Estimates, from a fitted model

For each compound: ML-estimated atomic volume [Å³]; ML-estimated Young's modulus [GPa]; ML-estimated θ_D [K]; ML-estimated room-temperature thermal conductivity [W m⁻¹ K⁻¹]
Ag17F2H10O: 13.12 46.5 196 11.6
H5LiO6Te: 8.88 63 428 1.62
C4Ca2O17Sc4: 11.39 123 536 3.48
F2GaLi: 12.19 58 347 5.7
Br3NSc: 27.6 25.2 160 1.67
AsHK2O3: 16.54 32.7 275 1.26
TaH6C2Br3Se2: 17.56 15.6 154 1.30
K2NiO2Se2Sr2: 23.1 55 217 1.41
CaCuOTe: 20.0 53 219 16.1
C6Cu2Li2N6O3Te6: 21.6 20.5 175 1.98
NaNi(CO3)(OH): 9.85 90 487 2.82
NdOS3Ta: 19.84 96 282 1.53
I2Pb2Se: 35.7 28.6 126 0.448
CsF7K2Ti (P4/mbm, #127): 17.68 35.2 250 0.95
Mg0.18Fe0.82TeO3: 13.94 76 326 1.63